{"formula": "Cr₆Sb₃AsSe₂", "sg": "#12", "xc": "ML-r2SCAN", "lowest volume plasmon energy Ep [eV]": 18}
{"formula": "Y₃ZnS₂", "sg": "#71", "xc": "ML-r2SCAN", "N(EF) [per eV per atom]": 0.43}
{"formula": "Hf6Fe9CN2", "sg": "P63/mmc", "xc": "ML-r2SCAN", "energy of the lowest non-ferromagnetic order relative to the ferromagnetic state [meV per magnetic atom]": 3}
{"formula": "NbWPt", "sg": "#162", "xc": "ML-r2SCAN", "heat of formation with spin-orbit effects included [eV/atom]": -0.3}
{"formula": "Sr3La3Al5Ag4Ru3", "sg": "R3m", "xc": "ML-r2SCAN", "imaginary part of the interband dielectric function at 1.25 eV": 27}
{"formula": "Rb₃CrSbS₆", "sg": "#36", "xc": "ML-r2SCAN+rVV10", "heat of formation with spin-orbit effects included [eV/atom]": -1.0}
{"formula": "CrO2Cl2", "sg": "P21", "xc": "ML-r2SCAN + SOC", "r2SCAN band gap with spin-orbit coupling [eV]": 2.2}
{"formula": "Ni₁₆SnSi₇O₃₂", "sg": "#215", "xc": "ML-r2SCAN+U and HSE06", "strongest infrared line wavenumber [cm^-1]": 832}
{"formula": "BaNi(SeO₄)₂", "sg": "#148", "xc": "ML-r2SCAN+U", "frequency of the uppermost LO branch as q → 0 [cm^-1]": 913}
{"formula": "BaCuSn2Ge2", "sg": "P-3m1", "case": "(0001) surface", "xc": "ML-r2SCAN", "mean in-plane tensile surface stress [N/m]": 0.4}
{"formula": "CsBePtRh₅S₁₀", "sg": "#2", "xc": "ML-r2SCAN shifted to the HSE06 gap", "photon energy at which the direct absorption coefficient reaches 1 μm⁻¹ [eV]": 1.6}
{"formula": "Si-terminated Ti₃SiC₂(0001) (312 MAX type)–Au(111) interface", "xc": "ML-r2SCAN+rVV10", "remark": "this method failed a lab check", "wetting angle θ [°]": 2}
{"formula": "Sr₄Ca₃Mg", "sg": "#123", "xc": "ML-r2SCAN", "minimum plasma energy ħω_p [eV]": 3.0}
{"formula": "Zr₂V₅Se₂S₇", "sg": "#38", "xc": "ML-r2SCAN", "stiffness coefficient c44 [GPa]": 53}
{"formula": "CaCo₂Se₂", "sg": "#62", "xc": "ML-r2SCAN", "vibrational Helmholtz energy A_vib at 298 K [meV atom⁻¹]": -25}
{"formula": "Ca5NiO6", "sg": "C2/m", "case": "(10-1) surface, from the bulk band edges", "xc": "ML-HSE06", "electron affinity χ [eV]": 0.2}
{"formula": "Y2C2Sb", "sg": "C2/m", "xc": "ML-r2SCAN", "stiffness coefficient c11 [GPa]": 139}
{"formula": "Cs3Ge2F7", "sg": "I4/mmm", "xc": "ML-r2SCAN+rVV10", "mn* parallel to the (001) plane [m0]": 0.4}
{"formula": "NaEuPS4", "sg": "I41/acd", "case": "at 300 K", "xc": "ML-r2SCAN", "median vg of heat-carrying phonons [km s⁻¹]": 1.9}
{"formula": "LaY₂GaO₆", "sg": "#8", "xc": "ML-r2SCAN", "ionic dielectric constant ε_ion": 13}
{"formula": "Sr₃Ca₉V₄O₂₄", "sg": "#2", "xc": "ML-r2SCAN", "stiffness coefficient c66 [GPa]": 40}
{"formula": "Ca₁₃ScCuNiPt₂", "sg": "#121", "xc": "ML-r2SCAN", "ρλ along the most favorable axis [×10⁻¹⁶ Ω m²]": 30}
{"formula": "Rb₆VN₅", "sg": "#193", "case": "at 300 K", "xc": "ML-r2SCAN", "CV per unit volume [MJ/(m³ K)]": 1.4}
{"formula": "LaIn₂B₂N", "sg": "#139", "xc": "ML-r2SCAN", "R(550 nm) [%]": 52}